Estimates only: a machine-learned model predicted what each named method would give, and no value below is a calculation or measurement. Some random noise has been added.

Surrogate r2SCAN predicts the segregation energy (final minus initial energy as the dopant leaves the semiconductor interior for the best interface site) for an interstitial O atom placed at the TaB2 (AlB2 type)-on-Si(110) interface (remark: an idealized interface) to be 0.1 eV.
For the Sb(0001)/B-ended aluminium diboride-type ScB2(11-21) interface after the addition of an amount of Mn equivalent to 2.00 ML (remark: not checked against measurements), the work of adhesion (energy per area to part the interface into relaxed surfaces, leaving the impurity where the energy is lower) expected from surrogate r2SCAN is about 2.18 J/m2.
Estimated interstitial binding energy (relative to the existing neutral cluster and a distant neutral interstitial, positive if bound) for the vanadium interstitial trapped by a vacancy decorated with two Bi on adjacent substitutional sites in germanium (surrogate HSE06): 1.5 eV.
As for Pd2Si(11-21) (Fe2P structure) coated with Sn(100), with N impurities at 1.2e15 cm⁻² at the boundary (remark: this method has passed no lab check, and failed one on pairs that react), the relaxed work of separation (impurity left on the energetically preferred surface) with surrogate r2SCAN+rVV10 comes out at about 0.89 J/m2.
Entry for Cu substituting for Zn adjacent to the Co_i defect in zinc-blende ZnTe: surrogate HSE06 pair stabilization energy (energy saved by combining two neutral defects into a neutral complex) = 2.30 eV.
The surrogate HSE06 prediction for the association energy (energy released on pairing, with all species neutral) of the nearest-neighbour configuration of substitutional Bi on the Se site and one B atom in an interstitial position in zinc-blende ZnSe is 2.7 eV.
Turning to a single O interstitial paired with the Ti_Al substitutional defect at nearest-neighbour distance in LaAlO3 (R-3c), the surrogate HSE06 neutral-pair binding energy amounts to about 3.7 eV.
The table lists the surrogate r2SCAN relaxed separation work (lower of the values for leaving the impurity on the film or on the substrate) for Pb(111) in contact with Al-ended Ti2AlC(0001) (211 MAX structure) across an interface containing Si at 4.1 atoms per nm² (remark: not checked against measurements) as 0.77 J/m2.
For the relaxed work of separation of an interface holding H at 5.0 atoms per nm² between Pt(111) and Li2SiO3(100) (lithium metasilicate structure) (remark: this method failed a lab check: a work of adhesion's change between two substrates), surrogate r2SCAN+rVV10 yields about 0.60 J/m2.
In surrogate HSE06, the defect binding energy (pair and separate parts all uncharged, positive means bound) associated with the nearest-neighbour configuration of H at a site normally held by Ge and an interstitial vanadium atom in SiGe, ordered as zinc blende (the real alloy is random) is 2.9 eV.
The surrogate HSE06 number for the neutral binding energy (referenced to the two isolated neutral defects, positive if pairing is favoured) of the nearest-neighbour configuration of a vacancy left by a missing Zn atom and the Ag_Zn substitutional defect in ZnTe is 0.1 eV.
For the Cr(110)/C-ended WC(0001) (tungsten carbide structure) junction incorporating Si at 3/4 monolayer coverage (remark: not checked against measurements), surrogate r2SCAN gives the work of separation (relaxed, with the impurity staying on whichever surface gives the lower energy) as 4.14 J/m2.
